Machine-learning estimates, not calculations

formula  functional  remark  result
Ca (001) deposited on VB (111)  surrogate r2SCAN+rVV10  this method has passed no lab check, and failed one on pairs that react  reversible work per unit area to separate the interface into two free surfaces 2.19 J/m²
Pd(111) on SrO-ended SrTiO3(001) (cubic perovskite structure)  surrogate r2SCAN+rVV10  this method failed a lab check: a work of adhesion's change between two substrates  reversible work per unit area to separate the interface into two free surfaces 1.08 J/m²
Fm-3m LaMg3 (110)/Cmcm ZrGe2 (010) stack  surrogate r2SCAN+rVV10  -  work per unit area to separate the interface into two free surfaces 2.58 J/m²
Fm-3m ThN (100)/P4/nmm Ba2OTe (001) stack  surrogate r2SCAN+rVV10  this method failed a lab check: work of separation  work per unit area to separate the interface into two free surfaces 0.71 J/m²
I41/a SrMoO4(001) on R-3m CaCN2(01-12)  surrogate r2SCAN+rVV10  -  work per unit area to separate the interface into two free surfaces 0.71 J/m²
R-3c ZnCO3 (10-14)/R-3c TeO3 (10-11) stack  surrogate r2SCAN+rVV10  -  work per unit area to separate the interface into two free surfaces 0.69 J/m²
P6/mmm ScB2 (0001)/I-42d AgAlTe2 (103) stack  surrogate r2SCAN+rVV10  this method failed a lab check: work of separation  work per unit area to separate the interface into two free surfaces 2.21 J/m²
Fm-3m NaBr (110)/P4/nmm LaOCl (001) stack  surrogate r2SCAN+rVV10  -  work per unit area to separate the interface into two free surfaces 0.32 J/m²
C2/m Hf2Te (001)/C2/c SrAl4O7 (110) stack  surrogate r2SCAN+rVV10  this method failed a lab check: work of separation  work per unit area to separate the interface into two free surfaces 1.3 J/m²
Fm-3m CaSe (100)/Pnma SrCaGe (001) stack  surrogate r2SCAN+rVV10  -  work per unit area to separate the interface into two free surfaces 0.65 J/m²
Fm-3m GeTe(111) on I4/mmm Ba2ZrO4(110)  surrogate r2SCAN+rVV10  -  work per unit area to separate the interface into two free surfaces 0.67 J/m²
Fm-3m HfN (100)/P4/nmm PbClF (001) stack  surrogate r2SCAN+rVV10  this method failed a lab check: work of separation  work per unit area to separate the interface into two free surfaces 1.06 J/m²
P6/mmm ScB2(11-20) on I4/mmm K2HgO2(001)  surrogate r2SCAN+rVV10  this method failed a lab check: work of separation  work per unit area to separate the interface into two free surfaces 2.16 J/m²
Sr(001) on Ti-ended Ti2AlC(0001) (211 MAX structure)  surrogate r2SCAN+rVV10  this method has passed no lab check, and failed one on pairs that react  reversible work per unit area to separate the interface into two free surfaces 1.69 J/m²
Pm-3m TmAu (110)/P-1 HfZrO4 (101) [baddeleyite (-101)] stack  surrogate r2SCAN+rVV10  this method failed a lab check: work of separation  work per unit area to separate the interface into two free surfaces 2.16 J/m²
Fm-3m PaN (111)/Fm-3m Cu (110) stack  surrogate r2SCAN+rVV10  -  work per unit area to separate the interface into two free surfaces 3.25 J/m²